Surrogate-model predictions for materials that may not exist (not first-principles results):

With an ML model of the study of adsorption in HSE06+D4 (starting from r²SCAN's structures), we obtain for the (411) surface of Y2Ru in I4/mmm an energy of adsorption of hydrogen from D4-corrected HSE06 of -1.18 eV.
With an ML model of the study of adsorption in HSE06+D4 (starting from r²SCAN+rVV10's structures), we obtain for a (11-20) slab of Y27ZnB53 in #187 an energy of adsorption of hydrogen from D4-corrected HSE06 of -1.40 eV.
Calculations on a (041) slab of CaLaAuSe$_{3}$ in Cmcm with ML-RPBE yield a RPBE adsorption energy of H of 0.77 eV.
Calculations on a (10$\bar{1}$0) slab of ZnAu in P6$_{3}$/mmc with an ML model of the study of adsorption in HSE06+D4 (starting from r²SCAN's structures) yield an energy of adsorption of hydrogen from D4-corrected HSE06 of 0.09 eV.
Calculations on the (100) surface of Sr3Zr2O7 in Cmc21 with an ML model of the study of adsorption in HSE06 (starting from r²SCAN's structures) yield a HSE06-calculated fluorine adsorption energy ΔE_F of 0.75 eV.
Calculations on a (001) slab of LaIrSi in P4/nmm with ML-BEEF-vdW, on RPBE's structures yield a ΔE$_{ads}$ of N* (DFT, BEEF-vdW) of -1.13 eV.
Calculations on a (001) slab of GdSrSb in I4/mmm with ML-RPBE yield a *COOH adsorption energy ΔE from RPBE of -1.30 eV.
Calculations on a (100) slab of CaY$_{4}$Cu$_{4}$Zn in P4/m with ML-RPBE yield a RPBE adsorption energy of H of -0.71 eV.
Calculations on a (01$\bar{1}$5) slab of AgS in R$\bar{3}$m with ML-BEEF-vdW, on RPBE's structures yield a BEEF-vdW adsorption energy of OOH of 4.17 eV.
With ML-r2SCAN, we obtain for the (031) surface of Nb2Co5Ir in Amm2 a r2SCAN-calculated oxygen adsorption energy ΔE_O of -1.62 eV.
Calculations on a (10$\bar{1}$3) slab of Ga$_{4}$CuSiH$_{3}$Se$_{10}$ in P6$_{3}$mc with ML-r2SCAN yield a r2SCAN E$_{ad}$(H$_{2}$O) of -0.90 eV.
With ML-RPBE, we obtain for a (100) slab of In$_{34}$GaBi$_{33}$O in P1 a RPBE adsorption energy of H of -0.05 eV.
Calculations on a (001) slab of CsHg$_{2}$Cl$_{2}$ in P4/mmm with ML-r2SCAN yield a r2SCAN E$_{ad}$(NH$_{3}$) of -0.50 eV.
With an ML model of the study of adsorption in HSE06 (starting from r²SCAN's structures), we obtain for a (001) slab of Sr$_{3}$YNbB$_{4}$Ru$_{3}$ in P4/nmm a HSE06-calculated hydrogen adsorption energy ΔE_H of -0.67 eV.
With ML-RPBE, we obtain for a (211) slab of CuGaGeP$_{3}$ in I$\bar{4}$2d a RPBE adsorption energy of H of -0.49 eV.
With an ML model of the study of adsorption in HSE06 (starting from r²SCAN+rVV10's structures), we obtain for a (101) slab of NaBiS$_{2}$ (sodium bismuth sulfide) in C2/c a HSE06-calculated oxygen adsorption energy ΔE_O of 2.10 eV.
Calculations on a (301) slab of Mg$_{3}$CuAg$_{4}$ in I4/mmm with ML-r2SCAN yield a r2SCAN-calculated oxygen adsorption energy ΔE_O of -0.65 eV.
Calculations on a (110) slab of In$_{2}$SiTe in I$\bar{4}$2d with an ML model of the study of adsorption in HSE06 (starting from r²SCAN+rVV10's structures) yield a HSE06-calculated oxygen adsorption energy ΔE_O of -0.06 eV.
Calculations on a (001) slab of Ti$_{4}$Ni$_{4}$Hg in P4/nmm with ML-RPBE yield a RPBE adsorption energy of H of 0.20 eV.
Calculations on a (111) slab of La$_{2}$AlInO$_{6}$ in P2$_{1}$/c with an ML model of the study of adsorption in HSE06+D4 (starting from r²SCAN's structures) yield a CH$_{3}$ adsorption energy (HSE06+D4) of 0.64 eV.
Calculations on the (112) surface of Sc6SnP2Se3 in C2/m with ML-RPBE yield a *CO adsorption energy ΔE from RPBE of -0.69 eV.
Calculations on a (001) slab of Ba$_{6}$RhSn$_{3}$ in P2$_{1}$/c with ML-RPBE yield a RPBE adsorption energy of C of 3.21 eV.
With ML-RPBE, we obtain for a (100) slab of Na$_{2}$TiTeO$_{6}$ in Pnn2 a *CO adsorption energy ΔE from RPBE of -0.48 eV.
With ML-BEEF-vdW, on RPBE's structures, we obtain for a (112) slab of Mg$_{2}$ScGe$_{2}$PdW$_{8}$ in I4/mmm a ΔE$_{ads}$ of O* (DFT, BEEF-vdW) of -2.18 eV.